Surrogate-model predictions (not calculations).

crystal; space group; functional; remark; result
PtSb (10-10) (P6_3/mmc) with a Pd4S (001) (P-42_1c) overlayer; -; ML-r2SCAN+rVV10; -; work function of Pd4S minus that of PtSb 0.07 eV
Mg2GeTe2Se2; C2; ML-r2SCAN+rVV10; -; volume 29.6 Å3/atom
Ca2PbSiS4F2; P-1; ML-r2SCAN+rVV10; -; Young's modulus 66 GPa
PbPuMoO4(SO4); I-4; ML-r2SCAN shifted to the HSE06 gap; -; zero-frequency electronic refractive index 2.12
HfPdSn2 intermetallic; Fm-3m; ML-r2SCAN+rVV10; -; total DOS at the Fermi energy 0.477 per eV per atom
amorphous Ga42In28Zn21Ta9 oxide; -; ML-r2SCAN with HSE06's shift; "a learned potential made the glass; this method failed a lab check"; refractive index n at λ = 633 nm 2.000
V4In2TlRuO12; R3; ML-r2SCAN meta-GGA; -; μ_0M_s 0.149 T
potassium magnesium indium chloride KMgInCl6; P-31c; ML-r2SCAN and r2SCAN+rVV10; -; maximum polar-mode LO frequency ωLO 339 cm⁻¹